Estimated by a model fitted to DFT

Compound	Method	Remark	Work of separation [J/m2]
I-42d ZnCN2(100) on P42/mnm GeO2(101)	ML-r2SCAN+rVV10	-	0.91
cubic Ir(100) on β-PbF₂(110)	ML-r2SCAN+rVV10	this method failed a lab check: work of separation	0.78
hexagonal Hf₃Al₃C₅(0001) on fluorite CaF₂(111)	ML-r2SCAN+rVV10	this method failed a lab check: work of separation	1.28
orthorhombic ZnGeN₂(010) on scheelite-type CaZnF₄(001)	ML-r2SCAN+rVV10	-	1.94
Fm-3m DyH2(111) on P63/mmc TaS2(0001)	ML-r2SCAN+rVV10	-	2
tetragonal FeNi(101) on monoclinic ZrS₃(001)	ML-r2SCAN+rVV10	this method failed a lab check: work of separation	1.98
P63/mmc Re(10-10) on P6/mmm CoSn(0001)	ML-r2SCAN+rVV10	-	5.27
bcc Na(110) on tetragonal MgF₂(100)	ML-r2SCAN+rVV10	this method failed a lab check: work of separation	0.43